ML estimates for known or invented materials.

1. Cd1 Te1 Y2 [Cmcm]: ML-r²SCAN+rVV10 plasma frequency ωp 2.9 eV
2. Si5 Y9 Yb1 Zn9 [Cmcm]: ML-r²SCAN K0 76 GPa